# ML estimates for known or invented materials

With ML-r²SCAN+rVV10, we obtain for Pbam PbZrO3(011) with a Fm-3m BaO(100) overlayer (remark: this method failed a lab check) a work of separation (WoS) of 1.30 J m⁻².